# Surrogate-model predictions for known or invented materials (not simulated directly)

With ML-DFT-r2SCAN, we obtain for monoclinic K2ZnTiO4 in No. 4 a bulk modulus B_0 of 50.2 GPa.

With ML-DFT-r2SCAN, we obtain for rhombohedral Mg26S25 in No. 148 a rigidity modulus of 47.6 GPa.

With ML-r2SCAN+rVV10, we obtain for hexagonal K3P(0001) grown on trigonal SiO2(01-11) (remark: this method failed a lab check) a work of separation of 1.08 J/m^2.

With ML-r2SCAN with HSE06 band edges, we obtain for a Cl_O center in monoclinic Nb2O5 in No. 15 (under the most favorable growth conditions for the defect) (remark: further charges may be stable) an E_form (E_F at midgap) of 0.25 eV.

With ML-DFT-r2SCAN, we obtain for EuNi6Au6 in P3m1 an E_f of -0.11 eV per atom.

With ML-r2SCAN with HSE06's shift, we obtain for amorphous Fe44Zr26Si18Ge12 oxide (remark: a learned potential made the glass; this method failed a lab check) a predicted Tauc gap energy E_T of 4.45 eV.

Calculations on KMgF3(110) with an Ag(001) overlayer with ML-r2SCAN+rVV10 with HSE06 band edges yield an electron injection barrier of 3.33 eV.

With ML-DFT-r2SCAN, we obtain for the Al2O3/crystalline CuIr interface (remark: a learned potential made the glass) a work per unit area to separate the interface without relaxation of 1.21 J/m^2.

With ML-r2SCAN with HSE06 band edges, we obtain for the interface between TiCr2 and diamond(100) (remark: this method failed a lab check) an electron injection barrier of 3.84 eV.

Calculations on monoclinic Cs6HBr3Cl2 in No. 15 with ML-r2SCAN+rVV10 yield an E_f of -1.82 eV per atom.

Calculations on CaCO3(10−14) with an In(101) overlayer with ML-r2SCAN+rVV10 with HSE06 band edges yield an electron injection barrier of 3.27 eV.

With ML-r2SCAN+rVV10, we obtain for cubic Fr2PdBr6 in No. 225 an effective mass of electrons of 0.64 mₑ.

With ML-DFT-r2SCAN, we obtain for orthorhombic Na2Hf2O5 in No. 52 (remark: without LO-TO splitting) a highest Γ-point phonon frequency of 795 cm^-1.

With ML-r2SCAN+rVV10 with HSE06 band edges, we obtain for BaO-terminated BaSnO3(001) with a Be(0001) overlayer an electron injection barrier of -0.15 eV.

With ML-DFT-r2SCAN, we obtain for amorphous silicon lanthanum oxynitride (La/(Si+La) = 0.43, N/(N+O) = 0.07) (remark: a learned potential made the glass) a predicted E_g including tail states of 3.98 eV.

Calculations on tetragonal Ba2Mg4Ti3Sn2Au in No. 120 with ML-DFT-r2SCAN yield a predicted band gap of 0.00 eV.

With ML-r2SCAN+U and HSE06, we obtain for tetragonal MgTl2CrFeF9 in No. 139 an ε_s of 14.5.

With ML-HSE06 with spin–orbit coupling, we obtain for the interface of InxGa1−xP (x = 0.5) with Al0.75Ga0.25As0.5Sb0.5 grown on AlAs0.375P0.625(001) (remark: this method failed a lab check) a valence-band offset (In0.5Ga0.5P minus Al0.75Ga0.25As0.5Sb0.5) of -0.84 eV.

With ML-DFT-r2SCAN, we obtain for a-Si0.53Al0.4Ta0.07O1.84 (remark: a learned potential made the glass) a per-atom formation energy of -2.97 eV per atom.

With ML-r2SCAN+rVV10 with HSE06 band edges, we obtain for Pnnm Pd2B(101) on F-43m TiPtSn(100) (remark: this method failed a lab check) an electron injection barrier of 0.79 eV.

With ML-r2SCAN+rVV10 with HSE06 band edges, we obtain for monolayer MoSSe (Se side down) on Rh(100) (remark: this method failed a lab check) an electron injection barrier of 1.04 eV.

With ML-r2SCAN+rVV10 with HSE06 band edges, we obtain for a Sb_Ga center in tetragonal GaAlSb2 in No. 122 (under the most favorable growth conditions for the defect) (remark: further charges may be stable) an E_form (E_F at midgap) of 1.63 eV.

With ML-r2SCAN, quasi-harmonic to first order, we obtain for trigonal Na4CaBePb2S6 in No. 164 a r2SCAN-calculated average linear thermal expansivity at room temperature of 22.5 10⁻⁶/K.

Calculations on a-Te0.71Lu0.29O1.86 with ML-r2SCAN with HSE06's shift (remark: a learned potential made the glass; this method failed a lab check) yield a predicted Tauc gap energy E_T of 3.75 eV.